Surrogate-model predictions

Ag₂BaS₂(0001) [P-3m1]/Au₂O₃(110) [Fdd2] by ML-r²SCAN+rVV10 → ideal work of separation (W_sep) 1.31 J m-2
P63/mmc Ti(10-10) on R-3m NaHF2(01-12) by ML-r²SCAN+rVV10 (remark: this method failed a lab check: work of separation) → ideal work of separation (W_sep) 0.86 J m-2
Cu3Au(111) on Ta2C(0001) (anti-CdI2 structure) by ML-r²SCAN+rVV10 (remark: this method has passed no lab check, and failed one on pairs that react) → separation work 4.32 J m-2
Be(0001)/Zr-terminated ZrB₂(0001) stack by ML-r²SCAN+rVV10 (remark: this method has passed no lab check, and failed one on pairs that react) → separation work 3.95 J m-2
Co₂MnAl(111) [Fm-3m]/CaZn₂As₂(0001) [P-3m1] by ML-r²SCAN+rVV10 (remark: this method failed a lab check: work of separation) → ideal work of separation (W_sep) 2.82 J m-2
PtSi(100) [Pnma]/Cu(111) [Fm-3m] by ML-r²SCAN+rVV10 → ideal work of separation (W_sep) 3.07 J m-2
TaSi₂(10-10) [P6₄22]/Cu(111) [Fm-3m] by ML-r²SCAN+rVV10 → ideal work of separation (W_sep) 3.03 J m-2
La(111)/Si-terminated W₅Si₃(110) stack by ML-r²SCAN+rVV10 (remark: this method has passed no lab check, and failed one on pairs that react) → separation work 2.72 J m-2